crystal, space group, case, theory, remark, result
Sc5Si3–β-Ga2O3 (001) interface, -, -, ML-r2SCAN, -, interfacial energy σ -3.5 J m-2
platinum tin selenide PtSnSe4, C2/m, absolute temperature 300 K, ML-r2SCAN+rVV10, -, k_L (no isotope scattering) 16 W/(m K)
hafnium platinum gadolinium oxide Hf2Pt4Gd4O3, P2_1/m, -, ML-PBEsol, -, predicted energy gap 0.0 eV
Cr4GaFeSe9, R3m, (0001) surface, ML-r2SCAN+rVV10, -, vacuum work function 5.3 eV
hexagonal Na3Sb (10-10)/cubic KCl (110) junction, -, -, ML-r2SCAN+rVV10 with HSE06 band edges, -, VBO (Na3Sb relative to KCl) 4.5 eV
Mg10(PO4)6S, P-3, "(0001) surface, from the bulk band edges", ML-HSE06, -, IP 7.3 eV
CuPd(110) on Sr2TiO4(001) (K2NiF4 structure), -, -, ML-r2SCAN+rVV10, this method failed a lab check, separation work 1.1 J m-2
zirconium palladium silicide ZrPdSi, Pnma, -, "ML-r2SCAN, quasi-harmonic to first order", -, mean linear thermal expansion coefficient at 300 K from r2SCAN 9 ppm/°C